Properties predicted by machine learning for possibly hypothetical materials

We ran ML-r2SCAN shifted to the HSE06 gap on HfTa(AsO₄)₃ [R3c, no. 161] and found that its optical constant n at 589 nm is 1.7.